Task: estimate the ML-r2SCAN+rVV10 result for the Ru (11-20)/InSe monolayer contact.
Answer: unrelaxed work of separation 4.3 J/m²

Q: What does ML-r2SCAN+rVV10 give for the NiAl (110)/MoSe2 monolayer contact?
A: The unrelaxed work of separation is 0.7 J/m².

Q: What does ML-r2SCAN+rVV10 give for the In (001)/ZrSe2 monolayer contact?
A: The unrelaxed work of separation is 0.5 J/m².

Q: What does ML-r2SCAN+rVV10 give for the W (110)/BiOCl monolayer contact?
A: The unrelaxed work of separation is 0.6 J/m².

Q: What does ML-r2SCAN+rVV10 give for the Ti3C2Cl2/MoS2 monolayer contact?
A: The unrelaxed work of separation is 0.3 J/m².

Q: What does ML-r2SCAN+rVV10 give for monolayer ZrNCl on Cr(100)?
A: The unrelaxed work of separation is 1.4 J/m².

Q: What does ML-r2SCAN+rVV10 give for the NbSe2/WSe2 monolayer contact?
A: The unrelaxed work of separation is 0.3 J/m².

Task: estimate the ML-r2SCAN+rVV10 result for the Ta2Se/WSi2N4 monolayer contact.
Answer: unrelaxed work of separation 0.3 J/m²

Q: What does ML-r2SCAN+rVV10 give for monolayer BiOCl on Co(0001)?
A: The unrelaxed work of separation is 0.5 J/m².

Q: What does ML-r2SCAN+rVV10 give for the Ag (100)/WS2 monolayer contact?
A: The unrelaxed work of separation is 0.7 J/m².

Task: estimate the ML-r2SCAN+rVV10 result for the PdBi2/BiOBr monolayer contact.
Answer: unrelaxed work of separation 0.3 J/m²

Q: What does ML-r2SCAN+rVV10 give for monolayer α-In2Se3 (octahedral In down) on RhTe2?
A: The unrelaxed work of separation is 0.3 J/m².

Task: estimate the ML-r2SCAN+rVV10 result for the NiAl (110)/PdSe2 monolayer contact.
Answer: unrelaxed work of separation 2.6 J/m²

Q: What does ML-r2SCAN+rVV10 give for the Hf (0001)/phosphorene monolayer contact?
A: The unrelaxed work of separation is 5.0 J/m².

Task: estimate the ML-r2SCAN+rVV10 result for monolayer ZrNCl on NiSi2(110).
Answer: unrelaxed work of separation 0.3 J/m²

Q: What does ML-r2SCAN+rVV10 give for the VTe2/BiOCl monolayer contact?
A: The unrelaxed work of separation is 0.2 J/m².

Task: estimate the ML-r2SCAN+rVV10 result for the Sb (0001)/BiOBr monolayer contact.
Answer: unrelaxed work of separation 0.2 J/m²

Q: What does ML-r2SCAN+rVV10 give for the NiAl (110)/antimonene monolayer contact?
A: The unrelaxed work of separation is 1.1 J/m².

Task: estimate the ML-r2SCAN+rVV10 result for the Ag (111)/MoSi2N4 monolayer contact.
Answer: unrelaxed work of separation 0.4 J/m²

Q: What does ML-r2SCAN+rVV10 give for monolayer α-In2Se3 (octahedral In down) on TiN(100)?
A: The unrelaxed work of separation is 1.0 J/m².

Q: What does ML-r2SCAN+rVV10 give for the 1T-TaSe2/Sb2Te3 monolayer contact?
A: The unrelaxed work of separation is 0.3 J/m².

Q: What does ML-r2SCAN+rVV10 give for the WSi2 (110)/α-In2Se3 monolayer (tetrahedral In down) contact?
A: The unrelaxed work of separation is 1.7 J/m².

Q: What does ML-r2SCAN+rVV10 give for the Nb2CS2/BiOBr monolayer contact?
A: The unrelaxed work of separation is 0.2 J/m².